| compound | theory | remark | work of separation [J/m²] |
|---|---|---|---|
| Ru(0001)/Co-terminated CoSi(111) interface | ML-r2SCAN+rVV10 | this method failed a lab check | 4.30 |
| Pb(001)/YPO4(100) interface | ML-r2SCAN+rVV10 | this method failed a lab check | 0.41 |
| Sb(0001)/MoSi-terminated Mo3Si(001) interface | ML-r2SCAN+rVV10 | this method failed a lab check | 1.75 |
| Sr(111)/Ru-terminated RuSi(111) interface | ML-r2SCAN+rVV10 | this method failed a lab check | 2.28 |
| Cd(0001)/KMgF3(110) interface | ML-r2SCAN+rVV10 | this method failed a lab check | 0.36 |
| Re(0001)/La2O3(0001) interface | ML-r2SCAN+rVV10 | this method failed a lab check | 1.34 |
| Ta(110)/WSi2(110) interface | ML-r2SCAN+rVV10 | this method failed a lab check | 4.99 |
| Ag(111)/Mo-terminated MoB2(0001) interface | ML-r2SCAN+rVV10 | this method failed a lab check | 3.09 |
| Au(111)/Bi2O3(010) interface | ML-r2SCAN+rVV10 | this method failed a lab check | 0.59 |
| Ni(001)/Ti2N(101) interface | ML-r2SCAN+rVV10 | this method failed a lab check | 3.88 |
| Sb(0001)/Ti-terminated TiB2(0001) interface | ML-r2SCAN+rVV10 | this method failed a lab check | 2.25 |
| TiAl(101) on GaPO4(01−12) (berlinite structure) | ML-r2SCAN+rVV10 | this method failed a lab check | 1.79 |